Predictions of a model fitted to DFT for real and hypothetical materials.

Formula	Method	Remark	Formation energy per atom (E_form) [eV per atom]
non-crystalline Si–C–N (35 at.% Si, 28 at.% C and 37 at.% N, 2.934 g/cm3)	ML-r2SCAN+rVV10	a learned potential made the glass	-0.44
non-crystalline B0.58Y0.22Ba0.1Si0.1O1.5	ML-r2SCAN+rVV10	a learned potential made the glass	-3.02
non-crystalline Zr0.49H0.51 (2.073 g/cm3)	ML-r2SCAN+rVV10	a learned potential made the glass	-0.40
non-crystalline Si0.64P0.26Ti0.1O2.13	ML-r2SCAN+rVV10	a learned potential made the glass	-2.80
non-crystalline Ta0.52Bi0.29B0.14Na0.05O1.97	ML-r2SCAN+rVV10	a learned potential made the glass	-2.53
non-crystalline Sn0.64In0.19Pb0.09Y0.08O1.775	ML-r2SCAN+rVV10	a learned potential made the glass	-1.92
amorphous Ca64Al36 oxide	ML-r2SCAN+rVV10	a learned potential made the glass	-3.22
non-crystalline In0.59B0.41O1.5	ML-r2SCAN+rVV10	a learned potential made the glass	-2.12
a-Co0.7Sn0.16B0.14	ML-r2SCAN meta-GGA	a learned potential made the glass	0.14
non-crystalline Si0.77P0.23O2.115	ML-r2SCAN+rVV10	a learned potential made the glass	-2.78
a-Fe0.39Ni0.32Co0.29	ML-r2SCAN meta-GGA	a learned potential made the glass	0.05
amorphous Si74H26 at 2.401 g/cm³	ML-r2SCAN+rVV10	a learned potential made the glass	0.26
amorphous Ge55Ti45 oxide	ML-r2SCAN+rVV10	a learned potential made the glass	-2.40
non-crystalline AlSiHfOxNy (Al:Si:Hf = 41:39:20, O:N = 52:48)	ML-r2SCAN+rVV10	a learned potential made the glass	-2.25
amorphous In62Ge28W10 oxide	ML-r2SCAN+rVV10	a learned potential made the glass	-1.84
non-crystalline Sn0.12Zr0.08Se0.8	ML-r2SCAN+rVV10	a learned potential made the glass	-0.23
amorphous Ge19As23Se37Te21	ML-r2SCAN+rVV10	a learned potential made the glass	-0.04
amorphous Si90O10 at 2.261 g/cm³	ML-r2SCAN+rVV10	a learned potential made the glass	-0.15
amorphous As10Se65Te25	ML-r2SCAN+rVV10	a learned potential made the glass	0.08
a-Co0.93Ta0.07	ML-r2SCAN meta-GGA	a learned potential made the glass	0.09
non-crystalline Al0.59Si0.24B0.17O1.62	ML-r2SCAN+rVV10	a learned potential made the glass	-3.01
amorphous Ga66Te18Hf16 oxide	ML-r2SCAN+rVV10	a learned potential made the glass	-2.19
non-crystalline Zr0.49Si0.32Hf0.19O2	ML-r2SCAN+rVV10	a learned potential made the glass	-3.42
amorphous Co92Ta8 oxide	ML-r2SCAN+rVV10	a learned potential made the glass	-1.76
amorphous Fe23Ca30B21Nb26	ML-r2SCAN meta-GGA	a learned potential made the glass	0.12
non-crystalline HfZrOxNy (Hf:Zr = 89:11, O:N = 54:46)	ML-r2SCAN+rVV10	a learned potential made the glass	-2.77
non-crystalline Zr0.37Si0.34Hf0.29O2	ML-r2SCAN+rVV10	a learned potential made the glass	-3.41
non-crystalline Pb0.1Te0.39Se0.51	ML-r2SCAN+rVV10	a learned potential made the glass	0.02
non-crystalline Al0.53N0.47 (2.613 g/cm3)	ML-r2SCAN+rVV10	a learned potential made the glass	-1.48
amorphous Co49Fe37P14	ML-r2SCAN meta-GGA	a learned potential made the glass	-0.07
non-crystalline Nb0.34Ge0.33Si0.2Ga0.13O2.105	ML-r2SCAN+rVV10	a learned potential made the glass	-2.39
amorphous Al73Si21B6 oxide	ML-r2SCAN+rVV10	a learned potential made the glass	-3.11